A fitted model's guesses for known or invented materials:

Calculations on a-Se$_{65}$Sn$_{35}$ with ML-HSE06 (remark: a learned potential made the glass) yield an estimated gap without tail states of 1.58 eV. With ML-r²SCAN, we obtain for a-Si$_{0.84}$La$_{0.16}$O$_x$N$_y$ (N/(N+O) = 0.12) (remark: a learned potential made the glass) an estimated bandgap with tail states of 3.72 eV. Calculations on a-Al$_2$O$_3$-SiO$_2$-Y$_2$O$_3$ (32.6 mol% Al$_2$O$_3$ and 12.3 mol% Y$_2$O$_3$, balance SiO$_2$) with ML-r²SCAN (remark: a learned potential made the glass) yield an estimated bandgap with tail states of 4.52 eV. With ML-r2SCAN+D3, we obtain for a-Ga$_7$Se$_{24}$Si$_{28}$Te$_{41}$ (remark: a learned potential made the glass) an estimated gap without tail states of 1.56 eV. Calculations on a-As$_7$Se$_{32}$Si$_{20}$Te$_{41}$ with ML-r2SCAN+D3 (remark: a learned potential made the glass) yield an estimated gap without tail states of 1.44 eV. With ML-r²SCAN, we obtain for amorphous La63Si31Y6 oxide (remark: a learned potential made the glass) an estimated bandgap with tail states of 4.31 eV. With ML-r2SCAN+D3, we obtain for a-Ga$_8$S$_{26}$Sb$_{12}$Te$_{54}$ (remark: a learned potential made the glass) an estimated gap without tail states of 1.01 eV. With ML-r2SCAN+D3, we obtain for a-Ge$_{32}$Se$_{11}$Si$_{16}$Te$_{41}$ (remark: a learned potential made the glass) an estimated gap without tail states of 1.17 eV. Calculations on a-Ga$_{0.6}$Y$_{0.4}$O$_{1.5}$ with ML-r²SCAN (remark: a learned potential made the glass) yield an estimated bandgap with tail states of 3.61 eV. With ML-r2SCAN+D3, we obtain for a-S$_{31}$Sb$_{25}$Si$_5$Te$_{39}$ (remark: a learned potential made the glass) an estimated gap without tail states of 1.19 eV. With ML-HSE06, we obtain for a-As$_{17}$S$_{16}$Sb$_{27}$Si$_3$Te$_{37}$ (remark: a learned potential made the glass) an estimated gap without tail states of 1.50 eV. Calculations on a-As$_{35}$Ga$_{11}$Ge$_{11}$Se$_9$Si$_{34}$ with ML-r2SCAN+D3 (remark: a learned potential made the glass) yield an estimated gap without tail states of 1.59 eV.